ML-HSE06 + SOC gives the In$_{0.6875}$Al$_{0.25}$Ga$_{0.0625}$Sb/In$_{0.25}$Al$_{0.3125}$Ga$_{0.4375}$Sb heterojunction grown on InSb(110) an estimated band gap E$_g$ of the first layer of 0.30 eV.
ML-r²SCAN, against HSE06's band edges gives interstitial Ni in InTa7O19 (space group P-6c2) a trap depth of the deepest defect level, relative to the nearest band edge of 1.3 eV.
ML-r²SCAN predicts that BaY$_2$Ni$_9$ (space group R3m) has a spin polarisation of the current of 9 %.
ML-r²SCAN+rVV10 predicts that AgMg$_2$InS$_4$ (space group I-42m) has a conduction-band effective mass parallel to the ab plane of 0.25 m₀.
ML-r²SCAN predicts that Zr6Co2Ru (space group Immm) has a light transmittance τ$_v$ of a 10 nm layer of 17 %.
ML-r²SCAN predicts that Co2IrAs (space group P21/m) has a spin-orbit-corrected cohesive energy E$_{coh}$ of 4.6 eV/atom.
ML-r²SCAN gives Re$_2$Al$_3$Si (space group P4mm) a spin-orbit-corrected formation energy per atom of -0.3 eV/atom.
ML-r²SCAN with HSE06's shift predicts that melt-quenched amorphous Y$_{0.69}$Sr$_{0.18}$Nb$_{0.07}$B$_{0.06}$O$_{1.48}$ (remark: a learned potential made the glass; this method failed a lab check) has a refractive index at a wavelength of 633 nm of 1.95.
ML-r²SCAN gives PtRuIn$_2$ (space group Cmcm) an energy of the lowest plasmon mode of 14 eV.
ML-r²SCAN with HSE06 band edges gives the aluminum nitride (10-10)–scandium diboride interface (remark: this method failed a lab check) a Schottky barrier height for holes of 3.1 eV.
ML-r²SCAN predicts that Mn$_2$TiSn (space group Fm-3m) has an E of 112 GPa.
ML-r²SCAN+U gives beta-dinickel diphosphate a saturation magnetization of 0.00 T.